The following values are all machine-learning estimates of the named functional's results, rather than calculations or measurements. Some random noise has been added.

System: an adsorbed ruthenium atom and strontium occupying one Te site in adjacent positions in the single-layer molybdenum ditelluride lattice; functional: ML-HSE; complex binding energy (sum of the two neutral formation energies minus that of the neutral pair): about 0.9 eV.
Checked the ML-HSE binding energy Eb for neutral pair from neutral constituents (positive means attraction) for a Br dopant on an O site paired with a Li dopant on a La site in A-lanthanum oxide and got 5.2 eV.
The binding energy of the complex for neutral defects (energy released on pairing) obtained with ML-HSE for the copper–fluorine complex (Cu_i–F_i) in rutile TiO2 is 2.4 eV.
The ML-HSE functional places the E_bind for neutral defects (> 0 is attractive) for the bismuth-tungsten pair (Bi_{S}–W_{i}) in zincblende SZn (F-43m) at 3.2 eV.
The ML-HSE association energy for neutral pair from neutral constituents (positive means attraction) for the Sr$_{\mathrm{Al}}$-S$_{\mathrm{O}}$ associate in alpha-Al$_{2}$O$_{3}$ (R$\bar{3}$c) is 0.3 eV.
For reference, the ML-HSE pair dissociation energy (energy needed to split the neutral pair into isolated neutral defects) for a defect pair in single-layer molybdenum disulfide with a vacant S site next to calcium at a site normally held by Mo is 2.6 eV.
The entry for the chlorine-antimony pair (ClO–SbO) in fluorite CeO$_{2}$ records the ML-HSE binding energy E$_{b}$ (> 0 is attractive) for neutral pair from neutral constituents as 1.94 eV.
The pair binding energy (neutral pair from neutral constituents, positive means attraction) obtained with ML-HSE for Ge on Zn's site next to interstitial Ti in zinc-blende ZnS (F-43m) is 2.3 eV.
The ML-HSE pair binding energy (energy of the isolated neutral defects minus that of the neutral pair) for the first-neighbour pair formed by antimony substituting for Se and tellurium at a site normally held by Se in single-layer molybdenum diselenide is 0.4 eV.
